# Approximate values from a learned model (not first-principles results)

According to ML-HSE06 with spin–orbit coupling, a Hg0.125Mg0.875S0.75Te0.25/Hg0.25Cd0.1875Mg0.5625S0.75Te0.25 heterostructure, pseudomorphic on InP(001) (remark: this method failed a lab check) has a valence-band edge of Hg0.125Mg0.875S0.75Te0.25 above that of Hg0.25Cd0.1875Mg0.5625S0.75Te0.25 of -0.19 eV.

According to ML-HSE06 with spin–orbit coupling, an Al0.125In0.875As/Hg0.5Cd0.5S0.625Se0.375 heterostructure, pseudomorphic on InP0.8125Sb0.1875(001) (remark: this method failed a lab check) has a valence-band edge of In0.875Al0.125As above that of Hg0.5Cd0.5S0.625Se0.375 of 0.62 eV.

According to ML-HSE06 with spin–orbit coupling, a Ge/In0.4375Al0.5625As0.4375P0.5625 heterostructure, pseudomorphic on GaAs(110) (remark: this method failed a lab check) has a valence-band edge of Ge above that of In0.4375Al0.5625As0.4375P0.5625 of 1.06 eV.

At the ML-HSE06 with spin–orbit coupling level, an In0.75Al0.25As0.875Sb0.125/Mg0.5625Hg0.4375Se heterostructure, pseudomorphic on InP(001) (remark: this method failed a lab check) shows a valence-band edge of In0.75Al0.25As0.875Sb0.125 above that of Hg0.4375Mg0.5625Se of 0.99 eV.

At the ML-HSE06 with spin–orbit coupling level, a Ge/Ga0.3125In0.6875P heterostructure, pseudomorphic on AlAs0.8125Sb0.1875(001) (remark: this method failed a lab check) shows a valence-band edge of Ge above that of In0.6875Ga0.3125P of 0.99 eV.

According to ML-HSE06 with spin–orbit coupling, an InAs/Al0.75Ga0.25As0.3125Sb0.6875 heterostructure, pseudomorphic on InP(110) (remark: this method failed a lab check) has a valence-band edge of InAs above that of Al0.75Ga0.25As0.3125Sb0.6875 of -0.12 eV.

According to ML-HSE06 with spin–orbit coupling, an In0.625Ga0.375As0.1875P0.8125/MgTe0.375S0.625 heterostructure, pseudomorphic on InP(001) (remark: this method failed a lab check) has a valence-band edge of In0.625Ga0.375As0.1875P0.8125 above that of MgS0.625Te0.375 of 0.60 eV.

At the ML-HSE06 with spin–orbit coupling level, a Ga0.8125In0.1875P/Ga0.6875In0.3125P heterostructure, pseudomorphic on GaAs(001) (remark: this method failed a lab check) shows a valence-band edge of In0.1875Ga0.8125P above that of In0.3125Ga0.6875P of 0.05 eV.

At the ML-HSE06 with spin–orbit coupling level, a Si/Al0.5625Ga0.4375As0.625P0.375 heterostructure, pseudomorphic on Si0.5Ge0.5(001) (remark: this method failed a lab check) shows a valence-band edge of Si above that of Al0.5625Ga0.4375As0.625P0.375 of 0.22 eV.

According to ML-HSE06 with spin–orbit coupling, Al0.75Ga0.25As/Si0.0625Ge0.9375 on Si(001) (remark: this method failed a lab check) has a valence-band edge of Al0.75Ga0.25As above that of Si0.0625Ge0.9375 of -1.01 eV.

According to ML-HSE06 with spin–orbit coupling, a GaP0.1875As0.8125/Cd0.375Mg0.625S0.125Se0.875 heterostructure, pseudomorphic on GaAs(001) (remark: this method failed a lab check) has a valence-band edge of GaAs0.8125P0.1875 above that of Cd0.375Mg0.625S0.125Se0.875 of 1.27 eV.

According to ML-HSE06 with spin–orbit coupling, AlP/Al0.5Ga0.5As on In0.25Al0.75As(001) (remark: this method failed a lab check) has a valence-band edge of AlP above that of Al0.5Ga0.5As of -0.56 eV.

At the ML-HSE06 with spin–orbit coupling level, an InP/Ga0.3125In0.6875P heterostructure, pseudomorphic on GaAs(001) (remark: this method failed a lab check) shows a valence-band edge of InP above that of In0.6875Ga0.3125P of 0.10 eV.

According to ML-HSE06 with spin–orbit coupling, an Al0.5Ga0.5As0.25Sb0.75/In0.25Al0.5625Ga0.1875As0.25Sb0.75 heterostructure, pseudomorphic on InP(001) (remark: this method failed a lab check) has a valence-band edge of Al0.5Ga0.5As0.25Sb0.75 above that of In0.25Al0.5625Ga0.1875As0.25Sb0.75 of -0.05 eV.

At the ML-HSE06 with spin–orbit coupling level, a Ga0.5625Al0.4375Sb/Ga0.25Al0.75Sb heterostructure, pseudomorphic on InP(110) (remark: this method failed a lab check) shows a valence-band edge of Al0.4375Ga0.5625Sb above that of Al0.75Ga0.25Sb of 0.15 eV.

At the ML-HSE06 with spin–orbit coupling level, an Al0.875Ga0.125As0.8125P0.1875/Al0.5625In0.4375As heterostructure, pseudomorphic on GaAs(110) (remark: this method failed a lab check) shows a valence-band edge of Al0.875Ga0.125As0.8125P0.1875 above that of In0.4375Al0.5625As of -0.45 eV.